Estimates, from a fitted model

For each compound: ML-estimated E_g [electron volts]; ML-estimated volume per atom V₀ [Å^3]
Ba0.71Sr0.29O is 4.32, 19.88
BaYC₄N₇ is 4.27, 14.64
Zr₃Ga₃Co₃N₁₀ is 1.41, 11.21
Lu₂Ge₂S₇ (C2/m) is 2.75, 23.2
PbSe₀.₇S₀.₃ is 0.25, 27.9
Na₂Ga₂GeSe₆ is 2.57, 26.4
BiS₀.₉₅O₀.₀₅I (Pnma) is 1.52, 29.8
Mg₀.₉Cd₀.₁Te is 3.12, 32.8
Rb₅Ge₀.₂Si₀.₈As₃ is 1.09, 34.7
Zn₀.₇Hg₀.₃Se is 1.34, 24.1
ScMnNiS₃ is 0.99, 17.25
MgCuP₂S₇ is 2.33, 21.2
KEuCl3 is 3.09, 30.8
Br₃Cd₆Cl₄RuSe₄ is 2.11, 26.5
CuAsS₂ is 1.63, 19.07
PbTe₀.₈₁Se₀.₁₉ is 0.24, 32.3